| compound | symmetry | theory | bulk modulus −V(∂P/∂V) [GPa] |
|---|---|---|---|
| Ba3Ga2Sn2 | #71 | ML-DFT-r2SCAN | 34 |
| NaGe6Te8 | #148 | ML-r2SCAN+rVV10 | 21 |
| Fe5(TeO3)6Br2 | P-1 | ML-r2SCAN+U+rVV10 | 44 |
| Ba2ThFe4Ge3O15 | #225 | ML-r2SCAN+U | 176 |
| Cr4InAl | P4/mmm | ML-DFT-r2SCAN | 93 |
| TiNb3O6 | #182 | ML-r2SCAN+U | 182 |
| SrFeSi2S6 | C2/c | ML-r2SCAN+rVV10 | 49 |
| CaY3Co8P8 | #160 | ML-DFT-r2SCAN | 140 |